Estimated by a model fitted to DFT

LaS(100) on NaBr(100) / ML-predicted r2SCAN+rVV10 (remark: this method failed a lab check: work of separation) / work of separation: 0.8 J/m²